ML-r2SCAN+rVV10 and r2SCAN predicts that triclinic RePCl9 in #2 has a strongest infrared line's intensity of 533 km/mol.